Every entry in this file is a machine-learned estimate of what the listed functional would return, not a calculated or measured result. Some random noise has been added.

For a pair of adjacent defects in SiGe, ordered as zinc blende (the real alloy is random) comprising substitutional vanadium on the Ge site and the Re_Ge substitutional defect (remark: all defects neutral), we find the ML-estimated HSE06 defect-defect binding energy to be 1.2 eV.
For a system consisting of Ag(001) in contact with Ga2O3(100) (β-gallia structure) across an interface containing Zr at a dose of 5.7e14 cm^-2 (remark: not checked against measurements), the ML-estimated r2SCAN relaxed film-substrate work of separation is 1.3 J/m2.
The short answer is that the ML-estimated r2SCAN dopant segregation energy for the Er/Si(001) interface with the Zn_Si substitutional defect (remark: an idealized interface) is -1.9 eV.
Our ML-estimated r2SCAN+rVV10 estimate of the work of adhesion (energy per area to part the interface into relaxed surfaces, leaving the impurity where the energy is lower) for a layer of Bi(0001) on a substrate of CoSi2(110) (fluorite structure) with 4.2e14 N atoms per square centimetre sandwiched between them (remark: this method has passed no lab check, and failed one on pairs that react) is 0.82 J/m².
For the Sc_Si substitutional defect adjacent to Cd on the Si sublattice in Si, the pair dissociation energy (energy needed to split the neutral pair into isolated neutral defects) at the ML-estimated HSE06 level of theory is about 1.4 eV.
The ML-estimated r2SCAN result for the work of separation (relaxed, with the impurity staying on whichever surface gives the lower energy) of Sn(100) in contact with C40-type TaSi2(10-11) across an interface containing Cr at a dose of 8.1e14 cm^-2 (remark: not checked against measurements) is 2.1 J/m².
If you need the pairwise binding energy for Sb at a site normally held by Sn immediately neighbouring one Na atom in an interstitial position in SnO2 (remark: all defects neutral), ML-estimated HSE06 gives 0.2 eV.
According to ML-estimated HSE06, the binding energy (cost of moving the two defects far apart, all species neutral) for one C atom in place of a host Ti atom next to a single O interstitial in SrTiO3 (I4/mcm) equals 0.5 eV.
With exchange and correlation described by ML-estimated HSE06, the sequential binding energy (energy with which the preformed neutral cluster holds one further neutral interstitial) for an extra Au atom between lattice sites bound to a dopant-vacancy complex of composition Be3V in Ge (Fd-3m) is 4.4 eV.
According to ML-estimated HSE06, the defect binding energy (pair and separate parts all uncharged, positive means bound) for Co occupying one B site directly beside substitutional Li on the B site in bulk hexagonal BN equals 1.6 eV.
We report the ML-estimated r2SCAN relaxed work of separation (cost per unit area of detaching the film, with the impurity on the more favourable face) for Cr(110) deposited over 10.1 H atoms per square nanometre on ZrO2(111) (baddeleyite structure) (remark: not checked against measurements) as 1.24 J/m².
Density functional theory with ML-estimated HSE06 puts the neutral complex binding energy for Cd at a site normally held by Si paired with substitutional Zr on the Si site at nearest-neighbour distance in silicon at about 0.7 eV.
For the interface segregation energy of Sr (fcc) on Si(111) with substitutional Zn at the interface (remark: an idealized interface), ML-estimated r2SCAN yields -1.37 eV.
In ML-estimated HSE06, the neutral complex binding energy associated with the 1NN complex of the S-on-Si substitution with one In atom in place of a host Ge atom in SiGe (F-43m) is 2.0 eV.
At the ML-estimated r2SCAN+rVV10 level, the work of separation after relaxation for Cd(0001) bonded to MoSi2(110) (molybdenum disilicide structure) with Zr at an areal density of 3.8 nm^-2 in between (remark: this method has passed no lab check, and failed one on pairs that react) is 2.2 J/m².
Evaluating the pair stabilization energy (energy saved by combining two neutral defects into a neutral complex) for an empty Ge lattice site with F occupying one Ge site as its nearest neighbour in SiGe with ML-estimated HSE06 gives about 2.24 eV.
Based on ML-estimated HSE06, the overall cluster binding energy (all species neutral, positive when more stable than the fully separated parts) for a vacancy with one Bi and one N on neighbouring lattice sites in silicon is estimated at about 4.3 eV.
